Rough figures, taken from calculations and perturbed at random

Within approximate HSE06, a fluorine interstitial paired with a F_i interstitial in alpha-CaF2 is found to have a transition level above valence band (+1/0) of 0.68 eV.

Within approximate HSE06, Cl on O's site next to Si on Zr's site in baddeleyite (ZrO2) is found to have a charge-neutral pair binding energy of 1.68 eV.

Within approximate HSE06, the B_N substitutional defect with substitutional N on the B site as its nearest neighbour in h-BN is found to have a thermodynamic 0/-2 level above the valence band of 3.21 eV.

Within approximate HSE06, a complex of sodium substituting for magnesium and scandium at a magnesium site in rock-salt MgO (remark: at or just beyond a band edge in HSE06) is found to have a E(0/-1) − E_VBM of 6.84 eV.

Within approximate HSE06, F on O's site next to Sr on Hf's site in Hf0.5Zr0.5O2 in hafnia's polar orthorhombic form, with Hf and Zr in alternate (001) planes is found to have a binding energy, neutral complex from neutral partners of 4.12 eV.

Within approximate HSE06, Al-site Ga with an adjacent Al vacancy with charge -3 in AlN (space group P63mc) (wurtzite) is found to have an activation energy for migration (within the (0 0 1) plane) of 2.04 eV.

Ta migration by the interstitial mechanism in AlAs (space group F-43m) (zinc-blende, charge +2, unpaired electrons: 3) was studied in approximate HSE06 (remark: If the spin changes on the way, to 1 unpaired electrons, the barrier in r2SCAN could be as low as 2.27 eV; If the spin changes on the way, to 1 unpaired electrons, the barrier in HSE06 could be as low as 2.34 eV), where its hopping barrier for long-range diffusion (in all three dimensions) equals 3.02 eV.

Migration of interstitial indium in GeO2 (space group P3121) (α-quartz, charge +1) was studied in approximate HSE06 (remark: The lowest form's or the saddle's largest moves, in the smaller cell and then in HSE06, add up to over 0.8 Å, so HSE06's value is less sure), where its migration barrier (along [0 0 1]) equals 0.15 eV.

The nearest-neighbour configuration of the P-on-N substitution and C occupying one Ga site in wurtzite GaN was studied in approximate HSE06 (remark: C_Ga–P_N(+1) can rearrange into a lower defect; C_Ga–P_N can rearrange into a lower defect; at or just beyond a band edge in HSE06), where its E(+1/0) − E_VBM equals 3.54 eV.

Within approximate HSE06, the Ar interstitial, q = 0 in La2O3 (hexagonal) is found to have a kinetic barrier to long-range diffusion (within the (0 0 1) plane) of 0.86 eV.

A vacant O site next to Y on the Ti sublattice in anatase TiO2 was studied in approximate HSE06 (remark: the host may rearrange around Y_Ti(+1)), where its pair binding energy for a Fermi level at the host's own trapped hole's level equals -0.52 eV.

Within approximate r2SCAN, migration of interstitial Mn in Si (space group Fd-3m) (diamond-cubic, charge +1, unpaired electrons: 4) is found to have an activation energy for migration (in all three dimensions) of 0.46 eV.

Within approximate HSE06, S at a C site beside substitutional N on the C sublattice in 4H-SiC is found to have a binding energy (attraction positive) for N_C(+1) + S_C(0) → N_C–S_C(+1) of 0.13 eV.

The 1NN complex of Se on the As sublattice with the S_As substitutional defect in zinc-blende GaAs was studied in approximate HSE06, where its binding energy (positive if they attract) (Fermi level at mid-gap) equals 0.23 eV.

A vacant lanthanum site beside silicon on the aluminum site in rhombohedral LaAlO3 (space group R-3c) was studied in approximate HSE06, where its complex binding energy, Si_Al(+1) + v_La(-3) → Si_Al–v_La(-2) equals 0.56 eV.

Within approximate HSE06, hafnium at a silicon site beside arsenic at a silicon site in α-quartz SiO2 (remark: As_Si–Hf_Si(-1) has rearranged away from the named sites; the host may rearrange around As_Si–Hf_Si(-1)) is found to have a pair binding energy at total charge -1 of 1.37 eV.

Within approximate HSE06, a vacancy of Sc next to interstitial H in bixbyite Sc2O3 (remark: the host may rearrange around v_Sc–H_i(+1)) is found to have a (+1/0) level measured from the valence band maximum of 1.07 eV.

Within approximate HSE06, the first-neighbour pair formed by an extra H atom between lattice sites and a vacancy on the W sublattice in 2H-WSe2 is found to have a binding energy at E_F = mid-gap of 1.48 eV.

Within approximate HSE06, B on Ge's site next to interstitial O in SiGe, ordered as zinc blende (the real alloy is random) is found to have a binding energy (positive if they attract) (between neutral defects) of 0.81 eV.

A complex of substitutional Hf on the Si sublattice and a V_Si vacancy in β-Si3N4 was studied in approximate HSE06 (remark: Hf_Si–v_Si(0) can rearrange into a lower defect; the host may rearrange around Hf_Si–v_Si(0); Hf_Si–v_Si can rearrange into a lower defect; v_Si can rearrange into a lower defect), where its fixed-charge binding energy for Hf_Si(0) + v_Si(0) → Hf_Si–v_Si(0) equals 1.61 eV.

Within approximate r2SCAN, the Zr_W-V_W pair in W (bcc) is found to have a long-range migration barrier (in all three dimensions) of 1.91 eV.

Within approximate HSE06, tin replacing a hafnium atom paired with an oxygen interstitial in monoclinic HfO2 (space group P21/c) is found to have a binding energy (positive if they attract) (Fermi level at mid-gap) of 0.12 eV.

A missing B atom in cubic BAs was studied in approximate HSE06 (remark: at or just beyond a band edge in HSE06), where its transition level above valence band (+1/0) equals -0.37 eV.

Within approximate HSE06, a V_Zn vacancy next to interstitial hydrogen in zinc-blende ZnS is found to have a binding energy in the neutral charge state of 3.35 eV.

Within approximate HSE06, In replacing a Ga atom paired with N at an O site in β-Ga2O3 (space group C2/m) is found to have a binding energy with pair and constituents neutral of -0.05 eV.

A complex of a K_Sn substitution and a V_O vacancy in alpha-SnO (space group P4/nmm) was studied in approximate HSE06, where its binding energy (positive if they attract) (Fermi level at mid-gap) equals 0.8 eV.

Within approximate HSE06, one Zr atom in place of a host Al atom with a single La atom replacing Al as its nearest neighbour in α-Al2O3 is found to have a binding energy (positive if they attract) (La_Al(+1) + Zr_Al(+1) → La_Al–Zr_Al(+2)) of -0.02 eV.

The nearest-neighbour configuration of a single S atom replacing C and a single O atom replacing C in diamond (C) was studied in approximate HSE06 (remark: O_C–S_C(0) has rearranged away from the named sites), where its +1/0 thermodynamic level below the CBM equals 3.46 eV.

Within approximate HSE06, Se-site N with an adjacent Se vacancy with charge -1 in ZnSe (zinc-blende) is found to have a migration barrier (in all three dimensions) of 2.83 eV.

Interstitial Na in charge state +1 in InGaZnO4 (ordered crystalline) was studied in approximate HSE06, where its migration barrier (along [0 1 0]) equals 0.6 eV.

Within approximate HSE06, C on the S site paired with N replacing a S atom in 2H-WS2 (space group P63/mmc) is found to have an energy released by the reaction C_S(0) + N_S(-1) → C_S–N_S(-1) of 0.65 eV.

Within approximate HSE06, H at an interstitial site and Sn occupying one Ge site side by side in alpha-Ge is found to have a binding energy (positive if they attract) (between neutral defects) of 0.65 eV.